Calculated results with some random noise added

With approximate HSE06, we obtain for the Sn interstitial, q = 0 in CaF2 (fluorite-type) (remark: r2SCAN's barrier changed by -0.34 eV from the smaller supercell to the larger, so it may not be converged in the cell's size) a migration barrier (in all three dimensions) of 1.07 eV.
With approximate r2SCAN, we obtain for He migration by the interstitial mechanism in InP (space group F-43m) (zinc-blende, charge 0) a long-range migration barrier (in all three dimensions) of 0.78 eV.
With approximate r2SCAN, we obtain for N(i) in charge state -3 in wurtzite BeO a rate-limiting migration barrier (in all three dimensions) of 2.92 eV.
With approximate HSE06, we obtain for mobile interstitial Cu in charge state +1 in CdTe (zinc-blende) a migration barrier (in all three dimensions) of 0.32 eV.
Calculations on In atom at an interstitial site with charge +3 in YOF (rhombohedral) with approximate r2SCAN (remark: r2SCAN's barrier changed by +0.36 eV from the smaller supercell to the larger, so it may not be converged in the cell's size; In r2SCAN the search met a form with two or more host atoms on other elements' sites, 3.2 eV under the path's top; The lowest form's or the saddle's largest moves, in the smaller cell and then in HSE06, add up to over 0.8 Å, so HSE06's value is less sure) yield a migration barrier (within the (0 0 1) plane) of 3.69 eV.
With approximate r2SCAN, we obtain for migration of interstitial K in Y3Al5O12 (space group Ia-3d) (garnet, charge +1) (remark: 1 of the search's elastic bands or relaxations gave no result, which could hide a lower path) an energy barrier for diffusion (excluding formation) (in all three dimensions) of 1.33 eV.
With approximate HSE06, we obtain for vacancy-mediated N_Si (V_Si partner) with charge +1 in SiC (3C, unpaired electrons: 2) (remark: In r2SCAN a form with the empty site further from the guest, or the host further rearranged, lies up to 0.4 eV below the lowest compact form; In r2SCAN the search met a form with two or more host atoms on other elements' sites, 6.0 eV under the path's top; The r2SCAN search in 128 sites also met a path whose top is at only about 4.5 eV) a migration enthalpy (in all three dimensions) of 5.24 eV.